Estimated by a model fitted to DFT

## fcc Pd(100) with a face-centered cubic Ag(111) overlayer
surrogate r²SCAN+rVV10 results
work per unit area to separate the interface into two free surfaces: 3 J/m2

## AlB2-type ThNi2(0001) with a hexagonal WB2(0001) overlayer
surrogate r²SCAN+rVV10 results
work per unit area to separate the interface into two free surfaces: 5.2 J/m2

## orthorhombic RuSb2(010) with a δ-ZnCl2(010) overlayer
surrogate r²SCAN+rVV10 results
work per unit area to separate the interface into two free surfaces: 0.7 J/m2

## Pt3Sn(111) on TiO2(110) (rutile structure)
surrogate r²SCAN+rVV10 results
remark: this method failed a lab check: a work of adhesion's change between two substrates
reversible work per unit area to separate the interface into two free surfaces: 0.9 J/m2

## Cmcm TaB(010) on Fmmm Cs2P3(001)
surrogate r²SCAN+rVV10 results
remark: this method failed a lab check: work of separation
work per unit area to separate the interface into two free surfaces: 0.7 J/m2

## A15 Cr3Si(111) with a hexagonal HfB2(10-11) overlayer
surrogate r²SCAN+rVV10 results
work per unit area to separate the interface into two free surfaces: 4.3 J/m2

## Cccm SrGa2Te4(010) on R-3c InF3(10-11)
surrogate r²SCAN+rVV10 results
work per unit area to separate the interface into two free surfaces: 0.8 J/m2

## hexagonal C(0001) with a monoclinic CuAl(10-1) overlayer
surrogate r²SCAN+rVV10 results
work per unit area to separate the interface into two free surfaces: 0.4 J/m2

## hexagonal AlN(10-10) with a fluorite-type PtIn2(111) overlayer
surrogate r²SCAN+rVV10 results
remark: this method failed a lab check: work of separation
work per unit area to separate the interface into two free surfaces: 1.3 J/m2

## P6/mmm ZrB2(10-11) on Cmce BaSiN2(010)
surrogate r²SCAN+rVV10 results
remark: this method failed a lab check: work of separation
work per unit area to separate the interface into two free surfaces: 0.8 J/m2

## monoclinic ZnV2O6(10-1) with a fcc Cu(111) overlayer
surrogate r²SCAN+rVV10 results
remark: this method failed a lab check: work of separation
work per unit area to separate the interface into two free surfaces: 1.1 J/m2

## cubic TlBr(110) with an antifluorite Ir2P(100) overlayer
surrogate r²SCAN+rVV10 results
remark: this method failed a lab check: work of separation
work per unit area to separate the interface into two free surfaces: 1.3 J/m2

## PbFCl-type BaHCl(001) with a tetragonal ThOS(001) overlayer
surrogate r²SCAN+rVV10 results
work per unit area to separate the interface into two free surfaces: 0.3 J/m2

## orthorhombic ScGe(001) with a hcp Er(10-10) overlayer
surrogate r²SCAN+rVV10 results
work per unit area to separate the interface into two free surfaces: 2.3 J/m2

## orthorhombic PtGe2(010) with a TiSi2(111) [Fddd] overlayer
surrogate r²SCAN+rVV10 results
work per unit area to separate the interface into two free surfaces: 2 J/m2

## cubic NaCl(110) with a hexagonal PtSn(10-10) overlayer
surrogate r²SCAN+rVV10 results
remark: this method failed a lab check: work of separation
work per unit area to separate the interface into two free surfaces: 0.5 J/m2

## orthorhombic PbBr2(100) with a hexagonal BaNiO3(11-20) overlayer
surrogate r²SCAN+rVV10 results
work per unit area to separate the interface into two free surfaces: 1.1 J/m2

## L21 Co2FeAl(100) with an orthorhombic YGe3(010) overlayer
surrogate r²SCAN+rVV10 results
work per unit area to separate the interface into two free surfaces: 4.6 J/m2

## cubic CaS(100) with a hexagonal LaCu2(10-11) overlayer
surrogate r²SCAN+rVV10 results
remark: this method failed a lab check: work of separation
work per unit area to separate the interface into two free surfaces: 0.9 J/m2

## orthorhombic YCuS2(100) with a fcc Au(111) overlayer
surrogate r²SCAN+rVV10 results
remark: this method failed a lab check: work of separation
work per unit area to separate the interface into two free surfaces: 0.8 J/m2

## tetragonal ZnGeAs2(110) with a CsCl-type PrHg(110) overlayer
surrogate r²SCAN+rVV10 results
remark: this method failed a lab check: work of separation
work per unit area to separate the interface into two free surfaces: 1.8 J/m2

## monoclinic Nb2O5(001) with a trigonal ZrS2(0001) overlayer
surrogate r²SCAN+rVV10 results
work per unit area to separate the interface into two free surfaces: 0.2 J/m2

## hexagonal Ti(10-10) with a hexagonal Zr(10-11) overlayer
surrogate r²SCAN+rVV10 results
work per unit area to separate the interface into two free surfaces: 3.9 J/m2

## rhombohedral RbTmS2(10-14) with an orthorhombic IrGe(001) overlayer
surrogate r²SCAN+rVV10 results
remark: this method failed a lab check: work of separation
work per unit area to separate the interface into two free surfaces: 0.9 J/m2